Estimated by a model fitted to DFT

According to estimated r2SCAN+rVV10, an InSe(0001) [P6̄m2]/LaOS(110) stack has an interfacial work of separation of 0.38 J/m^2. At the estimated r2SCAN+rVV10 level, a TaN(112̄0) [P6̄2m]/cubic CsPbBr₃(100) stack (remark: this method failed a lab check: work of separation) shows an interfacial work of separation of 0.48 J/m^2. According to estimated r2SCAN+rVV10, Fd-3m Si(100) on P-3m1 SrMg2As2(0001) has an interfacial work of separation of 1.06 J/m^2. According to estimated r2SCAN+rVV10, a BeTe(110)/tetragonal PbTiO₃(210) stack has an interfacial work of separation of 0.76 J/m^2.